Crystal	Functional	Remark	Result
F-43m ScNiSb(110) on R-3m Al4C3(0001)	ML-r2SCAN+rVV10 with HSE06 band edges	-	ΔE$_{v}$ (ScNiSb relative to Al$_{4}$C$_{3}$) 1.37 eV
Fm-3m SrCl2(110) on P2/c GdTaO4(001)	ML-r2SCAN+rVV10 with HSE06 band edges	4f levels left out	ΔE$_{v}$ (SrCl$_{2}$ relative to GdTaO$_{4}$) 0.39 eV
F-43m ScPtSb(110) on P-4m2 AlInP2(100) [zincblende (110)], fit 2	ML-r2SCAN+rVV10 with HSE06 band edges	-	ΔE$_{v}$ (ScPtSb relative to AlInP$_{2}$) 1.41 eV
rhombohedral AlF$_{3}$(0001)/orthorhombic GeSe(100) heterostructure	ML-r2SCAN+rVV10 with HSE06 band edges	-	ΔE$_{v}$ (AlF$_{3}$ relative to GeSe) -7.25 eV
tetragonal Sr$_{2}$ZnN$_{2}$(001)/orthorhombic Y$_{3}$TaO$_{7}$(010) heterostructure	ML-r2SCAN+rVV10 with HSE06 band edges	-	ΔE$_{v}$ (Sr$_{2}$ZnN$_{2}$ relative to Y$_{3}$TaO$_{7}$) 2.98 eV
wurtzite-derived Mg$_{2}$PN$_{3}$(100)/hexagonal BeO(10-10) heterostructure	ML-r2SCAN+rVV10 with HSE06 band edges	-	ΔE$_{v}$ (Mg$_{2}$PN$_{3}$ relative to BeO) 3.32 eV
rhombohedral LaAlO$_{3}$(10-14)/trigonal PtS$_{2}$(0001) heterostructure	ML-r2SCAN+rVV10 with HSE06 band edges	-	ΔE$_{v}$ (LaAlO$_{3}$ relative to PtS$_{2}$) -1.67 eV
P-3m1 CaMg2N2(10-11) on Ima2 Ca2Al2O5(010)	ML-r2SCAN+rVV10 with HSE06 band edges	-	ΔE$_{v}$ (CaMg$_{2}$N$_{2}$ relative to Ca$_{2}$Al$_{2}$O$_{5}$) 2.45 eV